A fitted model's guesses for known or invented materials (not calculations):

compound & space group & case & functional & result \\
\hline
Rb6U2Mo4O21 & No. 2 & - & ML-r2SCAN & mh 20.4 m_0 \\
B16PoSe15 & No. 8 & - & ML-r2SCAN & mh 0.89 m_0 \\
C12H32CuF2N4O4 & No. 2 & - & ML-r2SCAN & mh 33 m_0 \\
Rb2CuBr4·2H2O & P42/mnm & - & ML-r2SCAN & mh 2.62 m_0 \\
Na2LiVCl6 & R3 & - & ML-r2SCAN+U & mh 10.4 m_0 \\
manganese tungstate & No. 13 & - & ML-r2SCAN+U & mh 5.4 m_0 \\
ordered Cs0.5K0.5TeRhO6 & No. 149 & - & ML-r2SCAN & mh 6.4 m_0 \\
Cs2Mg2Mo3O12 & No. 15 & - & ML-r2SCAN & mh 15.5 m_0 \\
C12H16HgN2O8 & P-1 & - & ML-r2SCAN+rVV10 & mh 9.4 m_0 \\
KAlNb(PO4)3 & No. 172 & - & ML-r2SCAN & mh 4.0 m_0 \\
potassium trisulfide & No. 36 & - & ML-r2SCAN+rVV10 & mh 3.9 m_0 \\
bismuth chromite & No. 58 & - & ML-r2SCAN+U & mh 2.24 m_0 \\
FeTiSn(PO4)3 & No. 31 & - & ML-r2SCAN+U & mh 12.1 m_0 \\
C6H4ZrN4O2 & No. 19 & - & ML-r2SCAN+rVV10 & mh 5.5 m_0 \\
Na4MnBr6 & No. 63 & - & ML-r2SCAN & mh 4.2 m_0 \\
LiRuF5 & C2/c & - & ML-r2SCAN & mh 10.3 m_0 \\
ordered Sr3GdSb0.75P2.25 & No. 2 & - & ML-r2SCAN+rVV10 & mh 1.06 m_0 \\
Na4OClBr & No. 107 & - & ML-r2SCAN+rVV10 & mh 5.0 m_0 \\
Dy2TeS2 & Immm & - & ML-HSE06 with spin-orbit coupling where it matters, averaged at 300 K, over all directions & average effective mass of holes with the HSE06 hybrid functional 0.54 m_0 \\
FeRh2GeO6 & No. 146 & - & ML-r2SCAN+U & mh 7.7 m_0 \\
Zn4Mn5W3O18 & C2/c & - & ML-r2SCAN+U & mh 10.2 m_0 \\
Mg3Zn2CdSe6 & Pmc21 & - & ML-r2SCAN & mh 1.16 m_0 \\
Cs3Na2UCl9 & No. 164 & - & ML-r2SCAN+U & mh 19.2 m_0 \\
Ca4Er2Tl4SiSeO14 & No. 156 & - & ML-r2SCAN & mh 2.18 m_0 \\
Ca3Ga2Ge4O14 & C2 & - & ML-r2SCAN & mh 6.7 m_0 \\
ordered BeTe0.2S0.8 & No. 119 & - & ML-r2SCAN & mh 0.58 m_0 \\
Ag2MgSnSe4 & I4/m & carriers: holes & ML-HSE06 with spin-orbit coupling where it matters, averaged at 300 K, over all directions & average effective mass of holes with the HSE06 hybrid functional 0.60 m_0 \\
Ba2Be5Pt4S11 & P21 & - & ML-r2SCAN & mh 1.91 m_0 \\
SrNi2Zr2O7 & No. 160 & - & ML-r2SCAN+U & mh 3.23 m_0 \\
Si13H3AlBr6F2N2S & No. 2 & - & ML-r2SCAN+rVV10 & mh 1.60 m_0 \\
Ca2Al2Pb3Br2Cl14 & No. 12 & - & ML-r2SCAN+rVV10 & mh 4.6 m_0 \\
Cs3Ca2CdF9 & No. 164 & - & ML-r2SCAN & mh 8.1 m_0 \\